Predictions of a model fitted to DFT (not calculations).

Cu3Ca6N5 (P42mc) by ML-r²SCAN -> estimated band gap 1.0 eV
AlGaO3 (P2), (1 0 0) facet, from the bulk band edges by ML-r2SCAN+U -> ionization energy 7.6 eV
Cu2Pt6LuSrB2 (R3m), (0001) facet by ML-r²SCAN -> adsorption energy of H by r2SCAN -0.7 eV
ZrO2 with a crystalline Mo3VC4 metal gate by ML-r²SCAN (remark: a learned potential made the glass) -> unrelaxed work of separation 1.4 J/m²
P212121 As2O5(101) on P63/mmc MoS2(0001) by ML-r2SCAN+rVV10 (remark: this method failed a lab check) -> work of separation 0.3 J/m²
glassy Nb0.14Te0.5Se0.36 by ML-r2SCAN+rVV10 (remark: a learned potential made the glass) -> formation energy -0.2 eV/atom
Pt3Sn(111) contact to single-layer GaS by ML-r2SCAN+rVV10 with HSE06 band edges (remark: this method failed a lab check) -> electron barrier 1.2 eV
Rh7Ni4CoIn12Hf12 (R3m) by ML-r²SCAN -> plasma frequency 1.8 eV